Estimates, from a fitted model

For each compound: ML-estimated formation enthalpy [eV/at.]; ML-estimated average volume per atom [Å^3]
GaBrO: -1.71, 20.9
Sr(SeLi)$_{2}$: -1.80, 22.6
V$_{2}$CdNiO$_{7}$: -2.01, 12.35
CaNi(SO$_{3}$)$_{2}$: -1.86, 12.82
FePbO3: -1.41, 11.98
CrLiSe2: -1.02, 18.20
Nb4.6746Ta0.0954Te4: -0.45, 21.8
Sr3SiI2: -1.30, 37.7